Estimates for ideal, clean interfaces

[estimated r2SCAN+rVV10] copper(111)/ruthenium diboride-type osmium diboride (110) stack (remark: this method has passed no lab check, and failed one on pairs that react): work of separation = 3.38 J/m²
[estimated r2SCAN+rVV10] Ti5Te4(110) [I4/m] with a tantalum diboride (10-11) [P6/mmm] overlayer: work of separation = 1.16 J/m²
[estimated r2SCAN+rVV10] germanium telluride (100) [Fm-3m] with a manganese dioxide (110) [P4_2/mnm] overlayer: work of separation = 1.14 J/m²
[estimated r2SCAN+rVV10] Cmcm TiSi2(021) on P21/m ZrS3(001) (remark: this method failed a lab check: work of separation): work of separation = 0.84 J/m²
[estimated r2SCAN+rVV10] sodium oxide (110) [Fm-3m] with a tantalum(100) [Im-3m] overlayer (remark: this method failed a lab check: work of separation): work of separation = 2.13 J/m²
[estimated r2SCAN+rVV10] bismuth oxytelluride (101) [I4/mmm] with a Cu2CdSnTe4(101) [I-42m] overlayer: work of separation = 0.47 J/m²
[estimated r2SCAN+rVV10] YGe(001) [Cmcm] with an aluminum(111) [Fm-3m] overlayer: work of separation = 1.62 J/m²
[estimated r2SCAN+rVV10] Mg4Ta2O9(0001) [P-3c1] with a lithium hexafluorozirconate (10-10) [P-31m] overlayer: work of separation = 0.87 J/m²
[estimated r2SCAN+rVV10] P63/mmc Sr(0001) on R-3m LaCuO2(11-20) (remark: this method failed a lab check: work of separation): work of separation = 0.84 J/m²
[estimated r2SCAN+rVV10] P21/m MoTe2(001) on P63/mmc Nb2GaC(0001): work of separation = 2.11 J/m²
[estimated r2SCAN+rVV10] tantalum ditelluride (20-1) [C2/m] with a ruthenium aluminide (111) [Pm-3m] overlayer: work of separation = 1.92 J/m²
[estimated r2SCAN+rVV10] carbon(100) [Fd-3m] with a LaNi2(110) [Fd-3m] overlayer (remark: this method failed a lab check: work of separation): work of separation = 3.66 J/m²
[estimated r2SCAN+rVV10] CuAu(101)/rock salt-type sodium chloride (110) stack (remark: this method failed a lab check: a work of adhesion's change between two substrates): work of separation = 0.48 J/m²
[estimated r2SCAN+rVV10] HfMo2(110) [Fd-3m] with a copper germanide (100) [Pmmn] overlayer: work of separation = 3.9 J/m²
[estimated r2SCAN+rVV10] sodium(111) [Im-3m] with a cobalt monoboride (001) [Pnma] overlayer: work of separation = 1.76 J/m²
[estimated r2SCAN+rVV10] yttrium(0001)/W-ended tungsten carbide-type tungsten carbide (0001) stack (remark: this method has passed no lab check, and failed one on pairs that react): work of separation = 3.22 J/m²